Estimates from a network trained on simulations for materials that may not exist (not simulated directly):

Q: What does ML-r²SCAN+rVV10 give for 1L-PdSe2 in contact with RhTe2?
A: The unrelaxed work of adhesion is 0.33 J/m^2.

Q: What does ML-r²SCAN+rVV10 give for 1L-MoS2 in contact with Bi(0001)?
A: The unrelaxed work of adhesion is 0.30 J/m^2.

Q: What does ML-r²SCAN+rVV10 give for 1L-GaS in contact with Ir(110)?
A: The unrelaxed work of adhesion is 1.43 J/m^2.

Q: What does ML-r²SCAN+rVV10 give for monolayer α-In2Se3 (tetrahedral In down) on Nb(110)?
A: The unrelaxed work of adhesion is 5.50 J/m^2.

Q: What does ML-r²SCAN+rVV10 give for monolayer MoSe2 on In(001)?
A: The unrelaxed work of adhesion is 0.41 J/m^2.

Task: estimate the ML-r²SCAN+rVV10 result for 1L-PtS2 in contact with Au(110).
Answer: unrelaxed work of adhesion 0.92 J/m^2

Q: What does ML-r²SCAN+rVV10 give for 1L-SnS2 in contact with WSi2(110)?
A: The unrelaxed work of adhesion is 3.17 J/m^2.

Q: What does ML-r²SCAN+rVV10 give for 1L-α-In2Se3 (octahedral In down) in contact with W(111)?
A: The unrelaxed work of adhesion is 4.30 J/m^2.

Task: estimate the ML-r²SCAN+rVV10 result for monolayer GeSe on TiC(100).
Answer: unrelaxed work of adhesion 0.90 J/m^2

Task: estimate the ML-r²SCAN+rVV10 result for 1L-Sb2Te3 in contact with MoSi2(110).
Answer: unrelaxed work of adhesion 1.23 J/m^2

Task: estimate the ML-r²SCAN+rVV10 result for 1L-PbI2 in contact with TiSe2.
Answer: unrelaxed work of adhesion 0.20 J/m^2

Task: estimate the ML-r²SCAN+rVV10 result for 1L-BiOCl in contact with ZrSiSe.
Answer: unrelaxed work of adhesion 0.22 J/m^2

Task: estimate the ML-r²SCAN+rVV10 result for monolayer ZrSe2 on IrO2(110).
Answer: unrelaxed work of adhesion 0.40 J/m^2

Q: What does ML-r²SCAN+rVV10 give for 1L-ZrS3 in contact with PdBi2?
A: The unrelaxed work of adhesion is 0.36 J/m^2.

Task: estimate the ML-r²SCAN+rVV10 result for 1L-SnSe in contact with Nb2CS2.
Answer: unrelaxed work of adhesion 0.43 J/m^2

Task: estimate the ML-r²SCAN+rVV10 result for 1L-WS2 in contact with Bi(0001).
Answer: unrelaxed work of adhesion 0.28 J/m^2

Q: What does ML-r²SCAN+rVV10 give for monolayer WSSe (S side down) on Nb2CS2?
A: The unrelaxed work of adhesion is 0.34 J/m^2.

Q: What does ML-r²SCAN+rVV10 give for monolayer SnSe2 on PtTe2?
A: The unrelaxed work of adhesion is 0.31 J/m^2.

Q: What does ML-r²SCAN+rVV10 give for 1L-WS2 in contact with Mo(100)?
A: The unrelaxed work of adhesion is 1.90 J/m^2.

Task: estimate the ML-r²SCAN+rVV10 result for monolayer ZrS3 on Ir(111).
Answer: unrelaxed work of adhesion 2.01 J/m^2

Task: estimate the ML-r²SCAN+rVV10 result for 1L-GaSe in contact with Os(0001).
Answer: unrelaxed work of adhesion 0.99 J/m^2

Q: What does ML-r²SCAN+rVV10 give for 1L-GeSe in contact with HfSiS?
A: The unrelaxed work of adhesion is 0.36 J/m^2.

Q: What does ML-r²SCAN+rVV10 give for 1L-InSe in contact with Ni(100)?
A: The unrelaxed work of adhesion is 1.88 J/m^2.

Q: What does ML-r²SCAN+rVV10 give for monolayer WSe2 on PtTe?
A: The unrelaxed work of adhesion is 0.33 J/m^2.